Learned estimates of DFT results for real and hypothetical materials (not simulated directly)

[ML-r²SCAN+U and HSE06] FeF2 in P4_2/mnm: static εr = 6.51
[ML-r²SCAN+rVV10 with HSE06 band edges] ZnSnAs2(110) on CuGaSe2(110): VBO (ZnSnAs2 relative to CuGaSe2) = 0.34 eV